Estimated by a model fitted to DFT

According to ML-HSE06, the I_P-Y_In associate in ZB InP has a pairing energy for neutral defects (energy released on pairing) of 0.15 eV.
According to surrogate HSE06, the Hf_O-La_Hf associate in monoclinic HfO2 has a pairing energy for Hf_O^•••••• + La_Hf′ -> (Hf_O–La_Hf)^••••• (energy released on pairing) of 2.08 eV.